Estimated by a model fitted to DFT

compound  theory  remark  result
tetragonal TaO₂(100) grown on trigonal SrGeTeO₆(0001)  surrogate r2SCAN+rVV10  this method failed a lab check: work of separation  separation work 0.56 J m-2
orthorhombic IrGe(101) grown on hexagonal CdSe(101̄0)  surrogate r2SCAN+rVV10  this method failed a lab check: work of separation  separation work 1.47 J m-2
Fm-3m LiBr(110) on Fm-3m K2SnCl6(110)  surrogate r2SCAN+rVV10  -  separation work 0.19 J m-2
R-3c Ti2O3(0001) on P3112 V6C5(0001)  surrogate r2SCAN+rVV10  -  separation work 3.25 J m-2
orthorhombic SrZnO₂(001) grown on α-CaF₂(111)  surrogate r2SCAN+rVV10  -  separation work 1.36 J m-2
fcc Cu(111) grown on Mn5Si3-type Ti₅Si₃(101̄0)  surrogate r2SCAN+rVV10  -  separation work 3.51 J m-2
cubic YZn(110) grown on HfO₂(010) (Pbca)  surrogate r2SCAN+rVV10  this method failed a lab check: work of separation  separation work 1.86 J m-2
trigonal TiSe₂(0001) grown on cubic Fe₃O₄(111)  surrogate r2SCAN+rVV10  -  separation work 1.71 J m-2
orthorhombic PtGe₂(110) grown on cubic BaSnO₃(100)  surrogate r2SCAN+rVV10  this method failed a lab check: work of separation  separation work 1.29 J m-2
C2/m Nb6C5(11-1) on P6/mmm SrPd5(11-21)  surrogate r2SCAN+rVV10  -  separation work 3.77 J m-2
Ga(010)–SiC(110) (zinc blende type) interface  surrogate r2SCAN+rVV10  this method failed its lab check  ideal work of separation (W_sep) 2.57 J m-2
hexagonal NbSi₂(0001) grown on body-centered cubic Ta(110)  surrogate r2SCAN+rVV10  -  separation work 5.05 J m-2
Pnma CoB(210) on Pnma LaRhO3(001)  surrogate r2SCAN+rVV10  this method failed a lab check: work of separation  separation work 2.36 J m-2
cubic LaRu₂(111) grown on cubic K₂O(111)  surrogate r2SCAN+rVV10  this method failed a lab check: work of separation  separation work 1.11 J m-2
P-3m1 SiTe2(01-11) on Im-3m Mo(110)  surrogate r2SCAN+rVV10  -  separation work 3.29 J m-2
orthorhombic LaGaO₃(110) grown on tetragonal ZnF₂(101)  surrogate r2SCAN+rVV10  -  separation work 1.35 J m-2
tetragonal Fe₂B(001) grown on B32 LiGa(111)  surrogate r2SCAN+rVV10  -  separation work 2.21 J m-2
fcc Cu(110) grown on cubic Mo₃Ga(111)  surrogate r2SCAN+rVV10  -  separation work 4.16 J m-2
tetragonal FePt(001) grown on cubic YSb(100)  surrogate r2SCAN+rVV10  -  separation work 2.74 J m-2
Cr(110)–Hf-terminated aluminium diboride-type HfB₂(0001) interface  surrogate r2SCAN+rVV10  this method has passed no lab check, and failed one on pairs that react  ideal work of separation (W_sep) 4.96 J m-2
cubic SrMg(111) grown on rhombohedral La₂GeI₂(0001)  surrogate r2SCAN+rVV10  this method failed a lab check: work of separation  separation work 0.56 J m-2
Fm-3m Ni(100) on R3m NiS(11-20)  surrogate r2SCAN+rVV10  -  separation work 3.06 J m-2
orthorhombic SrSn(001) grown on tetragonal WSi₂(001)  surrogate r2SCAN+rVV10  -  separation work 1.59 J m-2
Pmmn Cu3Sn(021) on I-42d AgGaSe2(110)  surrogate r2SCAN+rVV10  this method failed a lab check: work of separation  separation work 1.01 J m-2
Pm-3m RuAl(110) on P63/mmc AuSn(10-10)  surrogate r2SCAN+rVV10  -  separation work 2.39 J m-2
cubic AcH₂(110) grown on rhombohedral Al₂O₃(0001)  surrogate r2SCAN+rVV10  this method failed a lab check: work of separation  separation work 1.92 J m-2
spinel MgSc₂S₄(110) grown on cubic CsF(110)  surrogate r2SCAN+rVV10  -  separation work 0.8 J m-2
Pnma GdAlO3(001) on P63/mmc Sc2O2S(0001)  surrogate r2SCAN+rVV10  -  separation work 1.48 J m-2
Fm-3m NbN(100) on Fm-3m YN(100)  surrogate r2SCAN+rVV10  this method failed a lab check: work of separation  separation work 1.15 J m-2
RuAl(110)–Ti-terminated 211 MAX-type Ti₂SC(0001) interface  surrogate r2SCAN+rVV10  this method has passed no lab check, and failed one on pairs that react  ideal work of separation (W_sep) 4.8 J m-2
Fd-3m Fe3O4(100) on Fm-3m K2Te(110)  surrogate r2SCAN+rVV10  this method failed a lab check: work of separation  separation work 0.71 J m-2
hexagonal Ti(0001) grown on cubic CaSe(100)  surrogate r2SCAN+rVV10  this method failed a lab check: work of separation  separation work 1.25 J m-2